# Values estimated by a neural network for known or invented materials

ML-r2SCAN run on Zn(IO3)2 (zinc iodate) in Pa-3 finished: formation energy from the elements = -0.58 eV/atom